These calculated values have been blurred a little, so none is exact

Formula; Space group; Case; Theory; Remark; Result
c-In2O3; -; complex of C on the O site and Sn on the In site; approximate HSE; -; transition level ε(2+/0) measured from the VBM 2.45 eV
rhombohedral perovskite LaAlO3; -; La vacancy; approximate HSE; -; transition level ε(2+/+) measured from the VBM 0.11 eV
AlN; -; complex of B on the Al site and C on the N site; approximate HSE; "B_Al–C_N(+5) has rearranged away from the named sites; B_Al–C_N(+5) may not be converged; B_Al–C_N(+3) has rearranged away from the named sites"; transition level ε(5+/3+) measured from the VBM 0.67 eV
monoclinic HfO2; -; complex of Sc on the Hf site and Ti on the Hf site; approximate HSE; -; transition level ε(-/2-) measured from the VBM 4.05 eV
ordered Hf0.5Zr0.5O2; Pc, monoclinic; complex of Ga on the Hf site and Sc on the Hf site, chemically ordered alloy; approximate HSE; "Ga_Hf–Sc_Hf(-4) can rearrange into a lower defect; some electrons of Ga_Hf–Sc_Hf(-4) may be the host's own; the host may rearrange around Ga_Hf–Sc_Hf(-4)"; transition level ε(2-/4-) measured from the VBM 5.1 eV
BN; P63/mmc; C migration by the interstitial mechanism, hexagonal, charge -2; approximate r²SCAN; -; 2D migration barrier in the (0 0 1) plane 1.25 eV
quartz (SiO2); P3221, trigonal; complex of C on the O site and the F interstitial; approximate HSE; "C_O–F_i can rearrange into a lower defect; F_i can rearrange into a lower defect"; association energy (neutral pair from neutral constituents, energy cost of separating the pair) 4.23 eV
rutile GeO2; -; complex of N on the O site and Si on the Ge site; approximate HSE; "N_O–Si_Ge(+4) has rearranged away from the named sites; the host may rearrange around N_O(+4)"; association energy ((N_O–Si_Ge)⁴⁺ from N_O⁴⁺ + Si_Ge⁰, energy cost of separating the pair) 1.24 eV
cubic diamond (C); -; complex of a substitutional As impurity and a substitutional O impurity; approximate HSE; -; association energy ((As_C–O_C)²⁺ from As_C⁺ + O_C⁺, energy cost of separating the pair) -0.24 eV
ZnO; -; complex of Mg on the Zn site and Sn on the Zn site; approximate HSE; -; transition level ε(2+/+) measured from the VBM 2.2 eV
cubic Y2O3; Ia-3; Hf on Y's site next to interstitial O; approximate HSE; -; association energy ((Hf_Y–O_i)⁻ from Hf_Y⁺ + O_i²⁻, energy cost of separating the pair) 1.06 eV
Si; -; complex of a monovacancy and the Li interstitial; approximate HSE; the atom fills the vacancy; transition level ε(-/2-) measured from the VBM 0.49 eV
ZnSe; -; diffusion of interstitial Mo, 1+ charge state, unpaired electrons: 1; approximate r²SCAN; "The search reached its limit of time before it had tried every likely hop, so a lower path is likelier than usual; If the spin changes on the way, to 3 unpaired electrons, the barrier in r2SCAN could be as low as 0.98 eV; If the spin changes on the way, to 5 unpaired electrons, the barrier in r2SCAN could be as low as 0.67 eV"; migration barrier in all three dimensions 0.81 eV
InP; -; complex of Zn on the In site and the P vacancy; approximate HSE; -; association energy (Fermi level in the middle of the gap, energy cost of separating the pair) 0.58 eV
monoclinic ZrO2; P21/c, monoclinic; complex of Ga on the Zr site and Sr on the Zr site; approximate HSE; the host may rearrange around Ga_Zr–Sr_Zr(-1); transition level ε(-/3-) measured down from the CBM 3.29 eV
anatase TiO2; I41/amd, tetragonal; complex of F on the O site and N on the O site; approximate HSE; "F_O–N_O(+6) has rearranged away from the named sites; F_O–N_O(+6) may not be converged"; association energy (Fermi level in the middle of the gap, energy cost of separating the pair) -0.14 eV
β-Ga2O3; -; diffusion of interstitial Ge, 2+ charge state; approximate r²SCAN; -; migration energy along [0 1 0] 0.82 eV
4H-SiC; P63mc; N on C's site next to P on C's site; approximate HSE; -; association energy ((N_C–P_C)²⁺ from N_C⁺ + P_C⁺, energy cost of separating the pair) 0.02 eV
GaP; -; complex of Cd on the Ga site and Si on the Ga site; approximate HSE; -; association energy (neutral pair from neutral constituents, energy cost of separating the pair) 2.1 eV
GaN; -; Cd on the Ga site; approximate HSE; -; acceptor ionization energy (0/-) 0.31 eV
garnet Y3Al5O12; -; V_O-mediated Cl_O diffusion, 1+ charge state; approximate HSE; At the highest saddle the closed shell isn't the lowest electronic state; migration barrier in all three dimensions 4.18 eV
zinc-blende Si0.5Ge0.5; F-43m, cubic; complex of As on the Si site and B on the Ge site, chemically ordered alloy; approximate HSE; -; association energy (neutral pair from neutral constituents, energy cost of separating the pair) 1.47 eV
GaAs; -; complex of antisite As on the Ga sublattice and the Ga vacancy; approximate HSE; "As_Ga–v_Ga can rearrange into a lower defect; v_Ga can rearrange into a lower defect"; association energy (Fermi level in the middle of the gap, energy cost of separating the pair) 1.5 eV
MgO; -; complex of Ga on the Mg site and N on the O site; approximate HSE; -; association energy ((Ga_Mg–N_O)²⁺ from Ga_Mg⁺ + N_O⁺, energy cost of separating the pair) -0.14 eV
Ge; -; complex of a substitutional Bi impurity and the O interstitial; approximate HSE; -; association energy ((Bi_Ge–O_i)⁺ from Bi_Ge⁺ + O_i⁰, energy cost of separating the pair) 0.06 eV
α-Al2O3; R-3c, rhombohedral; complex of Si on the Al site and Ti on the Al site; approximate HSE; -; association energy ((Si_Al–Ti_Al)²⁻ from Si_Al⁻ + Ti_Al⁻, energy cost of separating the pair) 0.34 eV
wurtzite BeO; -; oxygen divacancy; approximate HSE; -; association energy ((V_O–V_O)⁺ from V_O⁰ + V_O⁺, energy cost of separating the pair) 0.46 eV
tetragonal SrTiO3; -; diffusion of interstitial F, 1+ charge state; approximate r²SCAN; "r2SCAN's barrier changed by +0.56 eV from the smaller supercell to the larger, so it may not be converged in the cell's size; At the highest saddle the closed shell isn't the lowest electronic state"; migration barrier in all three dimensions 2.99 eV
Cu2O; Pn-3m; Cl on O's site next to Mg on Cu's site; approximate HSE; "Cl_O–Mg_Cu(0) can rearrange into a lower defect; Cl_O–Mg_Cu can rearrange into a lower defect; the host may rearrange around Cl_O(-1)"; association energy ((Cl_O–Mg_Cu)⁰ from Cl_O⁻ + Mg_Cu⁺, energy cost of separating the pair) 0.72 eV
zinc-blende ZnS; -; diffusion of interstitial As, 1+ charge state; approximate r²SCAN; -; migration barrier in all three dimensions 1 eV
β-Si3N4; -; complex of Hf on the Si site and antisite Si on the N sublattice; approximate HSE; -; association energy (neutral pair from neutral constituents, energy cost of separating the pair) 0.44 eV
Ta; Im-3m; vanadium migration by the vacancy mechanism, bcc, on Ta's site, paired with a vacancy of Ta; approximate r²SCAN; -; migration barrier in all three dimensions 1.3 eV